{"formula": "OsB2/InP (001) interface", "xc": "ML-r2SCAN", "energy per unit interface area [J m⁻²]": 1.51}
{"formula": "AgTa2Se4", "sg": "Pmc21", "xc": "ML-r2SCAN", "ΔH_f [eV/atom]": -0.78}
{"formula": "TaNbB", "sg": "Cmcm", "case": "(010) surface", "xc": "an ML model of the study of adsorption in HSE06+D4 (starting from r²SCAN's structures)", "hydrogen adsorption energy E_ads at the HSE06-D4 level [eV]": -1.28}
{"formula": "CuZn (110) on a PbWO4 (001) (scheelite structure) substrate", "xc": "ML-r²SCAN+rVV10 with HSE06 band edges", "electron injection barrier [eV]": 1.30}
{"formula": "BaIn6(001) surface", "sg": "P4/nbm, No. 125", "xc": "ML-r2SCAN", "surface formation energy [J m⁻²]": 0.60}
{"formula": "Ag2AuZn5(001) surface", "sg": "I4/mmm, No. 139", "xc": "ML-r2SCAN", "surface formation energy [J m⁻²]": 0.95}
{"formula": "ScSbSe3", "sg": "P21/m, No. 11", "case": "migration of the Se interstitial, path: the easiest", "xc": "ML-HSE06 on a learned potential's paths", "activation barrier for hopping [eV]": 0.45}
{"formula": "C34H32CoN6O6", "sg": "P-1, No. 2", "xc": "ML-HSE06", "predicted E_gap [eV]": 3.31}
{"formula": "AgIn(BF4)2", "sg": "P-3, No. 147", "case": "Vac_F center, at the defect's most favorable μ limit", "xc": "ML-r²SCAN with HSE06 band edges", "remark": "further charges may be stable", "defect formation energy with E_F halfway between the VBM and CBM [eV]": 2.22}
{"formula": "NbS/3C-SiC (110) interface", "xc": "ML-r2SCAN", "energy per unit interface area [J m⁻²]": 1.83}
{"formula": "crystalline WTlN2 on amorphous HfO2 with 4.5 O/nm² between them", "xc": "ML-r2SCAN", "remark": "a learned potential made the glass", "unrelaxed W_sep [J m⁻²]": 3.03}
{"formula": "AlP/AlAs0.5625P0.4375 heterojunction (substrate: In0.6875Ga0.3125P(001))", "xc": "ML-HSE06 + spin-orbit coupling", "remark": "this method failed a lab check", "conduction-band edge of the second layer above that of the first layer [eV]": 0.21}